Rough figures, taken from calculations and perturbed at random.

In the approximate r2SCAN description of ZrO2 covered by crystalline HfNbN2, interfacial oxygen 2 nm⁻² (remark: a learned potential made the glass), the ideal work of separation with unrelaxed surfaces is about 4.40 J m-2.
The energy barrier for three-dimensional migration that approximate HSE06 assigns to Fe hopping between interstitial positions in garnet Y3Al5O12 (3+ charge state, unpaired electrons: 5) is 0.15 eV.
For the interface segregation energy E_seg with respect to bulk Ge of Bi substituting for Ge or Si at the interface between Si0.5Ge0.5 and the Ge(001) substrate (areal density 1.55 × 10¹⁴ cm⁻²) (remark: the alloy is an ordered stand-in), approximate r2SCAN yields -0.08 eV.
In this work, the metastable trap depth E_c − E_t (0/1-) for a vacancy of Ge next to a vacancy of Ge in diamond-cubic Ge (Fd-3m) (remark: v_Ge–v_Ge(0) may not be converged) at the approximate HSE06 level is 0.6 eV.
Using approximate HSE06 (VASP, on a learned potential's structure, coarse mesh), we find that the E_seg per defect for a Σ5(310) grain boundary in Mo with S for its roomy atom is -2.94 eV.
With the approximate PBE0 functional, the metastable trap level E_t − E_v (0/1-) for a N–N defect pair (NO–NO) in sinoite (Si2N2O) works out to about 2.95 eV.
Based on approximate r2SCAN, the highest solute-jump saddle-point energy E_sp for vacancy-mediated Re diffusion on the Ni sublattice in fcc Ni is estimated at about 1.78 eV.
